Predictions of a model fitted to DFT for materials that may not exist:

Q: What does ML-r2SCAN+rVV10 give for amorphous Al80B15Si5 oxide (remark: a learned potential made the glass)?
A: The average number of nearest neighbors per cation is 4.38.

Q: What does ML-r2SCAN+rVV10 give for amorphous Mo62Te38 oxynitride with 8% N (remark: a learned potential made the glass)?
A: The average number of nearest neighbors per cation is 4.80.